Estimates, from a fitted model

ML-estimated direct gap [eV]:
Ag7P6Se13: 1.77
C2/m CaGdKO3: 5.69
N2PdRb2: 1.87
R-3m O4Sc2Yb: 2.23
Eu2O4Ru: 0.93